Machine-learning estimates for known or invented materials (not calculations).

## monoclinic K2NaCrBr6 (P21/c, #14)
ML-r²SCAN+U results
estimated bandgap: 2.3 eV

## AsTeSe glass (atomic ratio As:Te:Se = 5:35:60)
ML-r²SCAN+rVV10 results
remark: a learned potential made the glass
formation energy per atom (E_form): 0.1 eV/atom

## rhombohedral Li4Ce7In7H48Os (R-3m, #166)
ML-r2SCAN results
effective mass of electrons: 14 m₀

## gold (100) deposited on neodymium oxytelluride (103)
ML-r²SCAN+rVV10 results
remark: this method failed a lab check
work of separation per unit area: 1.2 J m⁻²

## LaHfNbO5 (P42/m), (101) surface
ML-r2SCAN results
surface energy per unit area: 1.2 J m⁻²

## La–Si–W–K–O glass (20 at.% La, 13.3 at.% Si, 1.8 at.% W, 1.8 at.% K and 63 at.% O)
ML-r²SCAN+rVV10 results
remark: a learned potential made the glass
formation energy per atom (E_form): -3.4 eV/atom

## monoclinic KCdBr2F (P21/m, #11)
ML-r²SCAN+rVV10 results
effective hole mass: 2.6 m₀

## GaSbTeS glass (atomic ratio Ga:Sb:Te:S = 24:10:13:53)
an ML model of a learned potential results
ρ_mass: 3.9 g/cm3